The neutral platinum vacancy (V_Pt) in Na2Pt3Sb [R-3m] (Pt-rich) was studied in ML-DFT-r2SCAN, where its E_form equals 1.3 eV.
A dilute Ir dopant in P [P6_3/mmc] was studied in ML-r2SCAN+rVV10, where its solution energy relative to the elemental solute equals 0.3 eV.
Within ML-DFT-r2SCAN, Li2Sr3Al4 [I4/mmm] is found to have a shear modulus of 20 GPa.
Ca2CoAs2 [Pmm2] was studied in ML-r2SCAN+rVV10, where its formation enthalpy equals -1.0 eV atom⁻¹.